Estimated by a model fitted to DFT

CrB-type TaB(001) on monoclinic Y2GeO5(20-1) was studied in ML-estimated r2SCAN+rVV10 (remark: this method failed a lab check: work of separation), where its work of separation equals 2 J/m².